Estimated by a model fitted to DFT

We ran ML-r2SCAN+rVV10 on Al(110) with a ZrH2(101) overlayer and found that its work of separation is 1.9 J/m².
We ran ML-r2SCAN+rVV10 on TaO2(101) with an Ag2F(10-10) overlayer and found that its work of separation is 2 J/m².
We ran ML-r2SCAN+rVV10 on Ge(111) with an AuSn(10-10) overlayer (remark: this method failed a lab check: work of separation) and found that its work of separation is 1.5 J/m².
When Ti6Ge5(010) with a CoSi(110) overlayer is calculated with ML-r2SCAN+rVV10, the work of separation is 3.1 J/m².
We ran ML-r2SCAN+rVV10 on Nb2AlC(0001) with an Y4C5(110) overlayer and found that its work of separation is 3.1 J/m².
We ran ML-r2SCAN+rVV10 on YCo5(11-21) with a body-centered cubic W(100) overlayer and found that its work of separation is 4.9 J/m².
We ran ML-r2SCAN+rVV10 on I41/amd MoB(001) on Fm-3m Ag(100) and found that its work of separation is 2.5 J/m².
We ran ML-r2SCAN+rVV10 on trigonal GeO2(10-10) with a PbO(100) overlayer and found that its work of separation is 1 J/m².
When Fd-3m NdPt2(111) on P4/mmm MnIr(112) is calculated with ML-r2SCAN+rVV10, the work of separation is 3.6 J/m².
We ran ML-r2SCAN+rVV10 on LiI(110) with a Zn2SnO4(010) [spinel (110)] overlayer and found that its work of separation is 1.1 J/m².
When I41/amd Sn(110) on P21/m Ir4Si5(001) is calculated with ML-r2SCAN+rVV10, the work of separation is 2.1 J/m².
When P6/mmm LaGa2(0001) on P212121 KAs(010) is calculated with ML-r2SCAN+rVV10 (remark: this method failed a lab check: work of separation), the work of separation is 0.6 J/m².